Estimates, from a fitted model

Columns: ML-estimated Debye temperature θ_D [K]; ML-estimated mean atomic volume [Å³]; ML-estimated temperature of fusion [kelvin]
LuNb2 | 190 21.0 1847
BaNb2As2 | 270 22.9 2006
YOs4Sb12 | 270 23.3 1517
FeP3 | 660 13.95 1472
Cr2Ga2S | 350 15.06 1202
YbPPt | 230 18.02 1801
Ca2Mn2CuAs2O2 | 280 15.88 1492
Mn2.57Sn1.43 | 290 17.23 1225
Ta15Ni15Ir2 | 340 14.18 1914
Ge3Li2Nd3 | 310 22.7 1643
Sm3Fe5Se12 | 220 22.6 1339
In2Rh | 270 19.42 1220
NbGeSb | 400 18.92 1758
FeZn2 | 330 13.65 1098
Zr2Ni0.9Fe0.1 | 230 18.48 1345
Li0.3V0.1Ta0.9Se2 | 210 20.8 1520